{"formula": "La12GaSi5", "sg": "Immm", "xc": "ML-r²SCAN", "second-order elastic constant C12 [GPa]": 29}
{"formula": "SrFe3F9", "sg": "P21/m", "xc": "ML-r2SCAN+U", "second-order elastic constant C12 [GPa]": 46}
{"formula": "Zr2PS2", "sg": "R-3m", "xc": "ML-r2SCAN+rVV10", "second-order elastic constant C12 [GPa]": 43}
{"formula": "HgTeS3", "sg": "R3c", "xc": "ML-r2SCAN+rVV10", "second-order elastic constant C12 [GPa]": 25}
{"formula": "HfTaNiSe", "sg": "P-3m1", "xc": "ML-r²SCAN", "second-order elastic constant C12 [GPa]": 91}
{"formula": "Hf2Al4GaB3Mo6", "sg": "Fmmm", "xc": "ML-r²SCAN", "second-order elastic constant C12 [GPa]": 124}
{"formula": "MgMnGa2O6", "sg": "R3", "xc": "ML-r2SCAN+U", "second-order elastic constant C12 [GPa]": 159}
{"formula": "CrPd12Zn3", "sg": "P4/mmm", "xc": "ML-r²SCAN", "second-order elastic constant C12 [GPa]": 153}
{"formula": "Ir8Zn", "sg": "I4/mmm", "xc": "ML-r²SCAN", "second-order elastic constant C12 [GPa]": 167}
{"formula": "Pd3PtSi2", "sg": "P4mm", "xc": "ML-r²SCAN", "second-order elastic constant C12 [GPa]": 172}
{"formula": "TiAlAs2", "sg": "P-3m1", "xc": "ML-r²SCAN", "second-order elastic constant C12 [GPa]": 64}
{"formula": "Zr3PtAl3", "sg": "Cmcm", "xc": "ML-r²SCAN", "second-order elastic constant C12 [GPa]": 95}
{"formula": "Ta6AuSn", "sg": "Pm-3", "xc": "ML-r²SCAN", "second-order elastic constant C12 [GPa]": 129}
{"formula": "Sr2ZnIn", "sg": "Fm-3m", "xc": "ML-r²SCAN", "second-order elastic constant C12 [GPa]": 24}
{"formula": "AgAlTeSe", "sg": "Cc", "xc": "ML-r2SCAN+rVV10 and r2SCAN", "second-order elastic constant C12 [GPa]": 39}
{"formula": "Nb5Ta4Rh", "sg": "P4/mmm", "xc": "ML-r²SCAN", "second-order elastic constant C12 [GPa]": 169}